At the ML-r²SCAN+rVV10 level, In2BiMo (R-3m) shows an ε2^inter(0.75 eV) of 28.7.

At the ML-r²SCAN+rVV10 level, Ba6SrGa3Ni2 (#122) shows a longitudinal wave velocity of 2.48 km/s.

At the ML-r2SCAN level, Ni2PdGa (#139) shows a density of states at the Fermi level of 0.78 per eV per atom.

According to ML-r²SCAN+U, Ca2TaMoO6 (#12) has a bandgap calculated with spin–orbit coupling (SOC) of 2.38 eV.

At the ML-r2SCAN level, NiBi2F11 (Ibam) shows an ε2^inter(3 eV) of 0.749.

At the ML-r²SCAN shifted to the HSE06 gap level, Sr3Ge2O5F4 (#139) shows a refractive index along the c axis at 589 nm of 1.71.

At the ML-r2SCAN level, TiBe22 (#227) shows a C_abs/V of a small sphere in water (400–700 nm) of 13.4 μm²/μm³.

According to ML-r2SCAN, CaLaAl2 (Amm2) has a reflectivity for light of wavelength 450 nm of 52.2 %.

According to ML-r²SCAN shifted to the HSE06 gap, K2Ni2O3 (#96) has a refractive index n (λ = 589 nm) of 1.96.

According to ML-r²SCAN+rVV10, Ni2PdS4 (Imma) has a stiffness coefficient c12 of 72 GPa.

According to ML-r2SCAN, LaZn2GaPd40Pt6 (#1) has an ε2^inter(1.5 eV) of 30.2.

According to ML-r2SCAN, Rb10NbGaAg4O12 (#221) has a longitudinal wave velocity of 3.87 km/s.

At the ML-r2SCAN level, Sc6Fe2Pt (#71) shows a density of states at the Fermi level of 0.90 per eV per atom.

According to ML-r²SCAN+rVV10, Ba2SiSb4S10 (P42/mbc) (at 300 K) has a cutoff frequency for 90% of the phonon heat transport of 91 cm-1.

According to an ML model of an independent-particle absorption spectrum (r²SCAN, shifted to HSE06's gap), KMnH3 (#166) has a refractive index n (λ = 589 nm) of 2.32.

According to ML-r²SCAN+rVV10, Ta2CoSe6 (#12) has a stiffness coefficient c66 of 10.8 GPa.